Machine-learning estimates for possibly hypothetical materials (not calculations)

ML-r²SCAN with HSE06 band edges gives Li_Sr in BaSrTlSbO6 (#14) (in the growth limit that most favours this defect) (remark: further charges may be stable) a formation energy with the Fermi level at midgap of 2.12 eV.

ML-r2SCAN meta-GGA gives Tb2Ni2Al(011) surface (#71) a surface energy σ of 1.38 J m-2.

ML-HSE06 + spin-orbit coupling gives the In0.875Ga0.125As/In0.25Al0.75P0.5Sb0.5 heterojunction grown on InP(110) (remark: this method failed a lab check) a conduction band discontinuity ΔE_c (positive if higher in In0.25Al0.75P0.5Sb0.5) of 0.90 eV.

ML-r²SCAN+rVV10 gives 1L ZrS2/TiS2 an energy per unit area to separate the interface into unrelaxed slabs of 0.25 J m-2.